A fitted model's guesses for materials that may not exist (not simulated directly)

With ML-DFT-r2SCAN, we obtain for the a-SiO2–crystalline Ir3Os interface (remark: a learned potential made the glass; this method failed a lab check) an effective work function of 5.1 eV.
With ML-r2SCAN+rVV10, we obtain for amorphous Nb63H37 at 2.347 g/cm³ (remark: a learned potential made the glass) a ΔE_form of 0.0 eV/atom.
Calculations on KIn3S5 (space group P2/m) with ML-r2SCAN+rVV10 yield an electron effective mass m* of 0.3 m_e.
With ML-r2SCAN+rVV10, we obtain for ditantalum silicide (112) with a Cu3Au (111) overlayer (remark: this method failed a lab check) a reversible work per unit area to separate the interface into two free surfaces of 3.4 J/m².
With ML-DFT-r2SCAN, we obtain for Sr8NbRh2Sb (space group P2/m) a bulk modulus B_0 of 24 GPa.
With ML-DFT-HSE06, we obtain for Pt2FeV3(PO4)6 (space group P1) a predicted E_g of 1.7 eV.
With ML-r2SCAN+rVV10, we obtain for LiTaO2 (space group P63/mmc) an enthalpy of formation of -2.6 eV/atom.
With an ML model of the study of a defect (r2SCAN+rVV10, against HSE06's band edges), we obtain for P on S's site in HgZn2Be2S5 (space group P2/c) (remark: further charges may be stable) a mid-gap defect formation energy in the most favourable chemical-potential limit of 1.2 eV.